Estimated by a model fitted to DFT

K(110) on Pt-ended PtCoO2(0001) (delafossite structure) by ML-r2SCAN+rVV10 (remark: this method has passed no lab check, and failed one on pairs that react) → work of interfacial separation per unit area 1.79 J m-2
Fm-3m Ir(100) on Im-3m Ir3Ge7(100) by ML-r2SCAN+rVV10 → interface separation energy 4.15 J m-2
Pd<sub>7</sub>Se<sub>4</sub>(010)/InP(110) by ML-r2SCAN+rVV10 (remark: this method failed a lab check: work of separation) → interface separation energy 1.49 J m-2
Y<sub>4</sub>C<sub>5</sub>(110)/Nb<sub>3</sub>B<sub>2</sub>(111) by ML-r2SCAN+rVV10 → interface separation energy 3.33 J m-2
cubic SrZrO<sub>3</sub>(100)/RbNdSe<sub>2</sub>(10-11) by ML-r2SCAN+rVV10 → interface separation energy 0.69 J m-2
Cr<sub>2</sub>AlC(10-10)/BaZnF<sub>4</sub>(010) by ML-r2SCAN+rVV10 (remark: this method failed a lab check: work of separation) → interface separation energy 0.5 J m-2
P4/nmm TaMoN(001) on P63/mmc Ta2GaC(0001) by ML-r2SCAN+rVV10 → interface separation energy 3.05 J m-2
Ti<sub>3</sub>B<sub>4</sub>(001)/hexagonal MoS<sub>2</sub>(0001) by ML-r2SCAN+rVV10 (remark: this method failed a lab check: work of separation) → interface separation energy 1.48 J m-2